Estimated by a model fitted to DFT

Calculations on Pm-3m RbCaF3 (100) deposited on P6_3/mmc SrAgP (10-14) with ML-r2SCAN+rVV10 yield a work of separation of 0.92 J/m^2.
With ML-r2SCAN+rVV10, we obtain for Pnma ZrGe (010) deposited on P4/nmm InBi (102) a work of separation of 1.31 J/m^2.
Calculations on Fm-3m LaSb(100) on Fm-3m Rh(111) with ML-r2SCAN+rVV10 yield a work of separation of 2.68 J/m^2.
Calculations on Fd-3m LaPt2 (111) deposited on Pm-3m BaMoO3 (100) with ML-r2SCAN+rVV10 yield a work of separation of 2.97 J/m^2.